Estimated by a model fitted to DFT

Task: estimate the surrogate HSE06 result for the +1 state of B interstitial in ZrO2 [P21/c] (monoclinic).
Answer: migration barrier 1.32 eV